amorphous Si0.88La0.12O0.337N1.068 by ML-r2SCAN with HSE06's shift (remark: a learned potential made the glass; this method failed a lab check) → predicted Tauc-plot optical bandgap 4.55 eV
interface of Ca0.5Pb0.5Zr0.5Ge0.5O3 with Sr0.5Pb0.5Zr0.25Sn0.75O3 on NdGaO3(001) by an ML model of a dielectric-dependent hybrid with spin–orbit coupling (remark: this method failed a lab check) → valence band offset of Ca0.5Pb0.5Zr0.5Ge0.5O3 with respect to Sr0.5Pb0.5Zr0.25Sn0.75O3 0.38 eV